Estimates, from a fitted model

For each compound: ML-estimated refractive index; ML-estimated bulk modulus [GPa]; ML-estimated band gap energy [eV]; ML-estimated melting temperature [K]; ML-estimated linear thermal expansion coefficient [10⁻⁶/K]
BiH2NaO9Si4, 1.68 48.1 4.38 989 12
Ti0.027Cd1.45In1.1Sn0.423O4, 2.11 159 2.98 1665 10
Br10O7Si6, 1.64 11.6 6.14 457 24
KNi4PSe4Te3, 3.08 33.8 0.57 1037 18
MoH4NO4, 1.75 21.5 3.90 541 26
MgO8S2Zn (P21/c), 1.61 67 7.27 1068 12
Ce2Ge2O5S2, 2.06 95 2.86 1772 7.8
H2O2Pb, 1.96 21.1 3.84 688 21
CdI4S2, 2.52 13.2 2.22 505 26
LiLu(MoSe4)2, 3.17 37.2 1.09 1121 14
Al2Be3Ge6O18, 1.66 154 6.54 1805 0.8
LaNaO6Si2, 1.68 86 6.94 1596 11